Values estimated by a neural network for real and hypothetical materials (not first-principles results).

ML-r2SCAN run on Ca3Cu3Ni (space group Cmcm), (100) surface plane finished: isotropic surface stress f (tensile positive) = 0.85 N/m